Cu1 K7 Sn8 (Pa-3) by ML-r2SCAN => formation energy -0.29 eV per atom
Ba1 Li2 Sn2 Y2 (R-3m) by ML-r2SCAN => formation energy -0.59 eV per atom
As4 Pa1 Th1 Y1 (P-62m) by ML-r2SCAN+rVV10 => formation energy -1.43 eV per atom
Al1 Cs2 H6 K1 (R-3m) by ML-r2SCAN => formation energy -0.32 eV per atom
O4 Ti1 Tl4 (P21/m) by ML-r2SCAN => formation energy -1.60 eV per atom
Hf2 O5 Pb1 (P-1) by ML-r2SCAN+rVV10 => formation energy -3.15 eV per atom
Ba3 In1 Zn1 (Cmcm) by ML-r2SCAN => formation energy -0.30 eV per atom
C6F6BrN5 (P21) by ML-r2SCAN+rVV10 => formation energy -0.48 eV per atom